Within ML-r²SCAN, Hf2Zn2Cu3Pt5 (Imm2, orthorhombic) is found to have a product of resistivity and electron mean free path along the least favourable axis of 34 ×10⁻¹⁶ Ω m².

Within ML-r²SCAN, La2Pd4Au5 (Fmmm, orthorhombic) is found to have a product of resistivity and electron mean free path along the least favourable axis of 30 ×10⁻¹⁶ Ω m².

IrCuSb2 (P-3m1, trigonal) was studied in ML-r²SCAN, where its product of resistivity and electron mean free path along the least favourable axis equals 17 ×10⁻¹⁶ Ω m².

Within ML-r²SCAN, ZrRu5Ga4 (P4/mmm, tetragonal) is found to have a product of resistivity and electron mean free path along the least favourable axis of 17 ×10⁻¹⁶ Ω m².